# Values estimated by a neural network for real and hypothetical materials (not calculations)

ML-r2SCAN meta-GGA gives SmNi3Al4O12 (Pbca) an electron effective mass of 4.6 m_e. ML-r2SCAN meta-GGA predicts that VIn2 (C2/m) has a plasma frequency of 2.51 eV. ML-r2SCAN meta-GGA predicts that Y2MnO5 (P2_1/c) has a mean linear thermal expansion at 300 K of 7.5 ppm/K. an ML model of a dielectric-dependent hybrid + SOC predicts that the SrGe0.75Ti0.25O3/KNb0.75Ta0.25O3 heterojunction, pseudomorphic on NdScO3(001) (remark: this method failed a lab check) has a hole barrier from the first layer into the second of 0.20 eV.